Approximate values: calculated results with some random noise added.

With exchange and correlation described by approximate hybrid DFT (HSE06), the metastable Ec − ε(0/+1) for the (Cl_O–H_i) defect complex in baddeleyite (zirconia) is 1.92 eV.
Result for C_Ge at the GaAs/Ge(001) heterointerface (1.55 x 10^14 cm^-2), approximate DFT (r2SCAN) level, segregation energy relative to bulk germanium: -0.35 eV.
For a system consisting of the GaSb0.4375As0.5625/GaP0.25As0.75 heterojunction, pseudomorphic on GaAs(001), the approximate HSE06 + SOC Ev(first layer) - Ev(second layer) is about 0.4 eV.
For Si substituting for Al, Ga or In at the In0.5Al0.5P/In0.5Ga0.5P(001) interface (1.55 x 10^14 cm^-2), approximate hybrid DFT (HSE06) gives the segregation energy from bulk In0.5Al0.5P as -0.2 eV.
In approximate r²SCAN+rVV10 with HSE06 band edges, the Ev(bottom layer) - Ev(top layer) associated with monolayer HfSeS stacked on monolayer PdS2 (remark: this method failed a lab check: barrier for holes) is 0.1 eV.
Within the approximate DFT (r2SCAN) approximation, the (0 0 1) in-plane migration barrier for Sb migration by the interstitial mechanism in SiC (P63mc, 4H, charge +3) takes the value 3.8 eV.
For a system consisting of the (Zr_Hf–Zr_Hf) defect complex in o-hafnium oxide (Pca2_1), the approximate hybrid DFT (HSE06) pairing energy (positive = bound) for neutral pair from neutral constituents is about 0.19 eV.
Based on approximate DFT (r2SCAN), the energy of vacancy formation for diffusion of the Pd_Ta-Vac_Ta complex in bcc tantalum (Im-3m) is estimated at 3.03 eV.
The approximate DFT (r2SCAN) prediction for the migration barrier in all three dimensions of diffusion of the C_N-Vac_N complex in hexagonal boron nitride (P6_3/mmc, neutral charge state) is about 5.44 eV.
